Estimated by a model fitted to DFT

Formula & Symmetry & System & Functional & Remark & Result \\
\hline
β-Ga$_2$O$_3$ & - & B$_{\mathrm{Ga}}$-Ca$_{\mathrm{Ga}}$ & ML-estimated HSE06 & shallow levels aren't counted & (+/0) donor level above the valence band 0.66 eV \\
monoclinic HfO$_2$ & P2$_1$/c & As$_{\mathrm{Hf}}$-Na$_{\mathrm{Hf}}$ & estimated HSE06 & shallow levels aren't counted & (2-/4-) transition level above the valence band 3.97 eV \\
hexagonal La$_2$O$_3$ & P$\bar{3}$m1 & Pd$_{\mathrm{i}}$ migration, charge state +1 & ML-predicted r²SCAN & - & migration barrier 0.79 eV \\
c-In$_2$O$_3$ & - & C interstitial defect neighboring a vanadium interstitial defect & ML-predicted HSE06 & - & binding energy of the complex for C$_{\mathrm{i}}^{4+}$ + vanadium$_{\mathrm{i}}^{3+}$ ⇌ (C$_{\mathrm{i}}$–vanadium$_{\mathrm{i}}$)$^{7+}$ (> 0 is attractive) -2.92 eV \\
4H-SiC & P6$_3$mc & Si-vacancy-assisted migration of Si-site Hf, charge state 0 & ML-HSE06 & - & migration barrier 5.38 eV \\
ZrSiO4 & I41/amd & C on Si's site next to interstitial Cu & ML-HSE06 & - & binding energy of the complex for C$_{\mathrm{Si}}^{0}$ + Cu$_{\mathrm{i}}^{2+}$ ⇌ (C$_{\mathrm{Si}}$–Cu$_{\mathrm{i}}$)$^{2+}$ (> 0 is attractive) 1.1 eV \\
ZnS & F-43m & Ti migration by the interstitial mechanism, zinc-blende, charge 0 & ML-estimated HSE06 & - & migration barrier 1.19 eV \\
tetragonal TiSrO$_3$ & I4/mcm & Fe$_{\mathrm{Ti}}$-H$_{\mathrm{i}}$ & ML-HSE06 & shallow levels aren't counted & (3+/2+) triple donor level above the valence band 0.39 eV \\